Within ML-r2SCAN+U, TiAs3O9 (space group #9) is found to have an elastic constant C66 of 32.4 GPa. DyGa4O6(OH)2Cl (space group #9) was studied in ML-r2SCAN+U, where its elastic constant C66 equals 59.9 GPa. Within ML-r2SCAN, NaLa(SO4)2 (sodium lanthanum sulfate) (space group #2) is found to have an elastic constant C66 of 30.0 GPa. Within ML-r2SCAN, Zr4PtPS2 (space group #10) is found to have an elastic constant C66 of 67.3 GPa.